Surrogate-model predictions

## Fm-3m Pt(100) on Fm-3m Co(111)
ML-predicted r2SCAN+rVV10 results
work of separation: 4.7 J/m²